Predictions of a model fitted to DFT.

compound, theory, remark, energy per unit area required to separate the layers [J m⁻²]
2L-(IO)2SO4, ML-r2SCAN+rVV10, this method failed a lab check, 0.266
bilayer Zr2TlSe3, ML-r2SCAN+rVV10, this method failed a lab check, 0.379